Neural-network predictions for materials that may not exist (not first-principles results):

SiSeSb (P63mc, no. 186)
functional: ML-r2SCAN+rVV10
average electron effective mass: 0.31 m_e

Fe5Co2Hf (I4/mcm, no. 140)
functional: ML-DFT (r2SCAN)
ΔEf: -0.08 eV per atom

interface of PbZrxSn1−xO3 (x = 0.75) with BaxSr1−xHfO3 (x = 0.5), strained to PrScO3 (001)
functional: an ML model of a dielectric-dependent hybrid+SOC
remark: this method failed a lab check
VBO (PbZr0.75Sn0.25O3 − Ba0.5Sr0.5HfO3): 1.15 eV

rhombohedral Sr2NBr (10-14)/tetragonal GeO2 (110) heterointerface
functional: ML-r2SCAN+rVV10 with HSE06 band edges
VBO (Sr2NBr − GeO2): 3.10 eV

tetragonal K2PdCl4 (001)/cubic InP (110) heterointerface, lattice match 2
functional: ML-r2SCAN+rVV10 with HSE06 band edges
VBO (K2PdCl4 − InP): -0.88 eV

C4H6AgGe5 (Pmn21, no. 31)
functional: ML-r2SCAN+rVV10 and HSE06
electronic part of the relative permittivity (εel): 4.97

monolayer BiOI/Sn (101)
functional: ML-r2SCAN+rVV10 with HSE06 band edges
remark: this method failed a lab check
Ec − EF at the interface: -0.37 eV

BaCoSiPPt (I-4m2, no. 119)
functional: ML-DFT (r2SCAN)
elastic shear modulus: 45.0 GPa

MgMn6GaGe5 (Cm), (010) surface
functional: ML-DFT (r2SCAN)
electron work function: 4.24 eV

Na3Ni(GeH3)(CGe)5·7H2O (P-1, no. 2)
functional: ML-hybrid DFT (HSE06)
predicted bandgap energy: 3.14 eV

amorphous Ge4Te60Se36
functional: ML-r2SCAN with HSE06's shift
remark: a learned potential made the glass; this method failed a lab check
predicted optical band gap Eg from the Tauc plot: 0.65 eV

VMoPt4Zn2 (P4/mmm, no. 123)
functional: ML-DFT (r2SCAN)
incompressibility: 223 GPa